A fitted model's guesses (not calculations):

compound, theory, remark, work of interfacial separation [J m-2]
cubic LuS(100)/trigonal CaCd2Sb2(10-11) junction, ML-r²SCAN+rVV10, this method failed a lab check, 0.82
rhombohedral MgAl2Se4(0001)/monoclinic TiS3(10-1) junction, ML-r²SCAN+rVV10, this method failed a lab check, 0.23
trigonal HfS2(0001)/cubic Si(111) junction, ML-r²SCAN+rVV10, this method failed a lab check, 0.96
cubic MgAg(100)/cubic ZnGa2O4(110) junction, ML-r²SCAN+rVV10, this method failed a lab check, 2.19